Estimates for ideal, clean interfaces

We ran surrogate r2SCAN+rVV10 on Im-3m Mo(111) on P63/mcm Hf5Si3(10-11) and found that its work of separation is 4.06 J m⁻².